Estimated by a model fitted to DFT

When CsCl-type PrHg(111)/β-Mg2V2O7(001) is calculated with ML-predicted r2SCAN+rVV10 (remark: this method failed a lab check: work of separation), the work of separation is 1.5 J/m². When Fd-3m LaMg2(111) on Pnma SrGd2O4(100) is calculated with ML-predicted r2SCAN+rVV10 (remark: this method failed a lab check: work of separation), the work of separation is 1.1 J/m². When cubic TiW(100) [bcc (100)]/tetragonal Y2BiO2(001) is calculated with ML-predicted r2SCAN+rVV10, the work of separation is 2.6 J/m². When NaTl-type LiGa(111)/cubic Nb3Sn(111) is calculated with ML-predicted r2SCAN+rVV10, the work of separation is 2.6 J/m².